Output of a DFT surrogate for possibly hypothetical materials

ML-HSE06 + spin-orbit coupling predicts that the In<sub>0.4375</sub>Al<sub>0.5625</sub>As/Zn<sub>0.5</sub>Mg<sub>0.5</sub>Se heterojunction grown on InP(110) (remark: this method failed a lab check) has a conduction band discontinuity ΔE<sub>c</sub> (positive if higher in Zn<sub>0.5</sub>Mg<sub>0.5</sub>Se) of 0.0 eV.
ML-r2SCAN+D3 predicts that a-GeSiAsSe (atomic ratio Ge:Si:As:Se = 39:15:33:13) (remark: a learned potential made the glass) has a form. energy of 0.0 eV atom⁻¹.
ML-r2SCAN+rVV10 predicts that Ga<sub>5</sub>SbTe<sub>2</sub> in #121 has a bulk modulus K of 49 GPa.
ML-r²SCAN gives the (100) surface of Mg31TiO32 in Pm-3m a surface formation energy of 1.0 J m⁻².
ML-r²SCAN predicts that BaCu<sub>2</sub>Si<sub>4</sub>Mo<sub>12</sub>Pt in #147 has a bulk modulus K of 138 GPa.
ML-r2SCAN with HSE06 band edges gives a substitutional cadmium impurity at the tin site in Er<sub>3</sub>CuSnS<sub>7</sub> in #173 (in the growth limit that most favours this defect) (remark: further charges may be stable) a defect formation energy E^f for a mid-gap Fermi level of 1.6 eV.
ML-r2SCAN+U gives Sr<sub>4</sub>Th<sub>4</sub>Mn<sub>5</sub>Fe<sub>3</sub>O<sub>24</sub> in #123 a formation energy from the elements of -2.9 eV atom⁻¹.
ML-r²SCAN predicts that a (10-11)-oriented surface of Y<sub>2</sub>NS in #194 has a work function φ of 3.2 eV.
ML-r2SCAN+rVV10 predicts that Sr3Ca4GeRuPt2 in No. 10 has a formation energy from the elements of -0.5 eV atom⁻¹.
ML-r2SCAN+rVV10 gives a-SnPS (atomic ratio Sn:P:S = 8:22:70) (remark: a learned potential made the glass) a density (d) of 2.5 g/cm³.
ML-r²SCAN predicts that CuZnAl<sub>4</sub> in #141 has a shear modulus of 58 GPa.
ML-r²SCAN predicts that a (0001)-oriented surface of K<sub>2</sub>LiIrH<sub>6</sub> in #164 has a VBM depth below vacuum of 3.9 eV.
ML-r²SCAN predicts that Sr<sub>7</sub>Mg<sub>17</sub>ScN<sub>17</sub> in #161 has a conduction-band effective mass of 0.3 m0.
ML-r2SCAN+D3 predicts that a-SiPTeSe (atomic ratio Si:P:Te:Se = 12:14:22:52) (remark: a learned potential made the glass) has a form. energy of -0.1 eV atom⁻¹.
ML-HSE06 + spin-orbit coupling gives the InAs/In<sub>0.3125</sub>Al<sub>0.25</sub>Ga<sub>0.4375</sub>As<sub>0.3125</sub>Sb<sub>0.6875</sub> heterojunction grown on InP(110) (remark: this method failed a lab check) a conduction band discontinuity ΔE<sub>c</sub> (positive if higher in In<sub>0.3125</sub>Al<sub>0.25</sub>Ga<sub>0.4375</sub>As<sub>0.3125</sub>Sb<sub>0.6875</sub>) of 0.8 eV.
ML-r²SCAN gives Ba<sub>5</sub>Bi<sub>2</sub>O<sub>10</sub> in #9 a high-frequency dielectric constant of 4.1.
ML-r²SCAN gives FeCu<sub>2</sub>BiF<sub>10</sub> in #5 a predicted bandgap energy of 1.3 eV.
ML-r2SCAN+rVV10 predicts that Cs<sub>3</sub>Ga<sub>2</sub>InSe<sub>6</sub> in #140 has a formation energy from the elements of -1.1 eV atom⁻¹.
ML-r²SCAN predicts that a (010)-oriented surface of Ca<sub>8</sub>Ir<sub>23</sub>TaSe<sub>32</sub> in #44 has a surface formation energy of 0.8 J m⁻².
ML-r²SCAN gives Cr<sub>2</sub>V<sub>4</sub>S<sub>9</sub> in #15 a predicted bandgap energy of 0.0 eV.
ML-r²SCAN gives Ag<sub>3</sub>VS<sub>4</sub> in #160 an effective mass (holes) of 0.9 m0.
ML-r2SCAN0 predicts that merwinite (tricalcium magnesium disilicate) (remark: without LO-TO splitting) has an ω<sub>max</sub>(Γ) of 1061 cm⁻¹.
ML-r2SCAN with HSE06's shift predicts that amorphous Si77Al18B5 oxide (remark: a learned potential made the glass; this method failed a lab check) has a predicted Tauc bandgap E<sub>g</sub> of 7.1 eV.
ML-r²SCAN predicts that the (100) surface of Pd24Pt5 in I-43m has a surface formation energy of 1.8 J m⁻².
ML-r²SCAN predicts that YPdGe in #59 has a predicted bandgap energy of 0.0 eV.
ML-HSE06 + spin-orbit coupling gives the In<sub>0.875</sub>Al<sub>0.125</sub>As/GaAs heterojunction grown on InP(001) (remark: this method failed a lab check) a valence band discontinuity ΔE<sub>v</sub> (positive if higher in In<sub>0.875</sub>Al<sub>0.125</sub>As) of -0.1 eV.
ML-r²SCAN gives Sr<sub>2</sub>RhGa<sub>3</sub>Al<sub>4</sub> in #115 an ω<sub>p</sub> of 4.2 eV.
ML-r²SCAN predicts that LiMnTe<sub>2</sub> in #162 has a shear modulus of 18 GPa.
ML-r²SCAN predicts that a-SiO<sub>2</sub>/(Ta,P)O<sub>x</sub>/a-HfO<sub>2</sub> (Ta:P = 75:25 in the interlayer) (remark: a learned potential made the glass; this method failed a lab check; the HfO2 is largely crystalline) has a ΔVt of -0.31 V.
ML-r2SCAN+rVV10 predicts that monolayer WSSe (Se side down) on Ti3C2Cl2 has an unrelaxed work of adhesion of 0.3 J m⁻².
ML-r²SCAN predicts that a (110)-oriented surface of YMg<sub>2</sub> in #227 has a work function φ of 3.5 eV.
ML-r2SCAN+rVV10 predicts that amorphous Al3Se79S18 (remark: a learned potential made the glass) has an energy of formation from the elements of 0.0 eV atom⁻¹.